Surrogate-model predictions

compound, method, remark, ideal work of separation (W_sep) [J m⁻²]
NbN(10-10) (P-6m2) on a C(111) (Fd-3m) substrate, ML-r2SCAN+rVV10, this method failed a lab check: work of separation, 3.63